Surrogate-model predictions for known or invented materials (not simulated directly)

[ML-DFT-r2SCAN] Ir6 Nb1 W1 in P4/mmm: predicted electronic band gap = 0.0 eV
[ML-DFT-HSE06] a-Ge-S-Ga (34 at.% S and 15 at.% Ga, balance Ge) (remark: a learned potential made the glass): predicted E_gap (excl. tail states) = 1.8 eV
[ML-DFT-r2SCAN] B1 Cu3 Se4 in P4̄3m: G = 23 GPa
[ML-DFT-r2SCAN] Ta(Br) alloy at 700 K: ΔG_seg (bulk → GB) = -1.6 eV
[ML-DFT-r2SCAN] Co1 Fe6 Mo28 U7 Zr7 in I4mm, (112) facet: γ_surf = 2.5 J/m^2
[ML-r2SCAN+D3] a-Sb-S (49 at.% S, balance Sb) (remark: a learned potential made the glass): per-atom formation energy = -0.2 eV/atom
[an ML model of a learned potential] amorphous As30Se43Te27: ρ = 4.7 g/cm^3
[ML-r2SCAN+rVV10] Ba2 Cl5 Cs1 in Immm: conduction-band effective mass = 0.8 m₀
[ML-DFT-r2SCAN] Al(Nb) alloy at 700 K: ΔG_seg (bulk → GB) = -0.4 eV
[ML-r2SCAN+rVV10] CoGe₂ (201) on a TiRe (110) substrate (remark: this method failed a lab check): work of interfacial separation = 3.9 J/m^2
[ML-r2SCAN with HSE06 band edges] Ag4 Rb2 S3 in C2/m, vanadium dopant on an Ag site, in the growth that favours it most (remark: further charges may be stable): ΔHf (EF = E_VBM + Eg/2) = 2.1 eV
[ML-r2SCAN with HSE06 band edges] Mg2ZnSeS2 in Cmc21, Ni on Mg's site, in the growth that favours it most (remark: further charges may be stable): ΔHf (EF = E_VBM + Eg/2) = 0.6 eV
[ML-DFT-r2SCAN] Co1 Ga8 Y2 in P4/mmm: predicted electronic band gap = 0.0 eV
[ML-DFT-r2SCAN] Cl1 O3 Rb1 U1 in P2₁/m, (001) facet, from the bulk band edges: ionisation energy = 7.1 eV
[ML-DFT-r2SCAN] amorphous silicon tantalum strontium oxide (Si₀.₆₃Ta₀.₂₉Sr₀.₀₈O₂.₀₆₅) (remark: a learned potential made the glass): predicted E_gap (incl. tail states) = 4.0 eV
[ML-r2SCAN+rVV10] amorphous titanium silicon gallium oxide (Ti₀.₄₉Si₀.₃₃Ga₀.₁₈O₁.₉₁) (remark: a learned potential made the glass): Young's modulus = 86 GPa
[ML-r2SCAN+rVV10] Br18 Cd3 Cs2 Rb1 Y3 in P312: predicted electronic band gap = 3.9 eV
[ML-DFT-r2SCAN] Pr24 Sr7 Ti1 in P4/mmm: ΔHf = 0.1 eV/atom
[ML-r2SCAN+rVV10] Au1 Lu1 Te4 Zr2 in R3m: bulk modulus = 66 GPa
[ML-r2SCAN with HSE06 band edges] Ba4O(AsO4)2 in P21/c, Si on As's site, in the growth that favours it most (remark: further charges may be stable): ΔHf (EF = E_VBM + Eg/2) = 0.0 eV
[ML-DFT-r2SCAN] Ge4 Pt1 Rh3 Y2 in P4̄m2: ħω_p = 4.1 eV
[ML-DFT-r2SCAN] O14 Sn1 Sr3 V4 in P1̄: conduction-band effective mass = 10 m₀
[ML-DFT-r2SCAN] largely disordered Rh3Y on amorphous ZrO2 with 4.5 O/nm² between them (remark: a learned potential made the glass): work of separation with slabs frozen at the interface geometry = 4.1 J/m^2
[ML-r2SCAN, quasi-harmonic to first order] Mo8 O32 Sn1 Zr7 in I4̄: mean linear thermal expansion coefficient at 300 K from r2SCAN = 7 ×10⁻⁶ K⁻¹
[an ML model of a dielectric-dependent hybrid + spin-orbit coupling] β-AlIn₀.₂₅Ga₀.₇₅O₃/β-AlGaO₃ heterostructure on a (2̄01) β-Ga₂O₃ substrate (remark: this method failed a lab check): VBO (β-AlIn₀.₂₅Ga₀.₇₅O₃ − β-AlGaO₃) = 0.1 eV
[ML-DFT-r2SCAN] NbNi4Co in F-43m, (110) surface: work function = 4.4 eV
[ML-DFT-r2SCAN] a-Si₂₆.₈Al₁₀.₁Ca₁.₉O₄₂.₂N₁₉ (remark: a learned potential made the glass): static relative permittivity = 6.8
[ML-r2SCAN+D3] amorphous Ge40As6Ga54 (remark: a learned potential made the glass): per-atom formation energy = -0.3 eV/atom
[ML-r2SCAN+U] Be2NiGa2GeO8 in Pmc21: G = 115 GPa
[ML-r2SCAN+rVV10] bilayer Nb₂GeTe₄ (remark: this method failed a lab check): interlayer separation energy = 0.33 J/m^2
[an ML model of a dielectric-dependent hybrid + spin-orbit coupling] Y₀.₅Bi₀.₅ScO₃/SrSnO₃ heterostructure on a (001) Sr₀.₅Ca₀.₅Zr₀.₅Ti₀.₅O₃ substrate (remark: this method failed a lab check): CBO (SrSnO₃ − Y₀.₅Bi₀.₅ScO₃) = -1.3 eV
[ML-r2SCAN+rVV10 with HSE06 band edges] AuAl₂ (111)/ML PtSe₂ contact (remark: this method failed a lab check): Schottky barrier to the conduction band = 0.9 eV